- O7 Ra1 Si2 Zn2 (Cmcm, orthorhombic), B replacing Si (BSi), growth conditions most conducive to defect formation: ML-r2SCAN with HSE06 band edges (remark: further charges may be stable) formation energy with Fermi level in mid gap 1.2 eV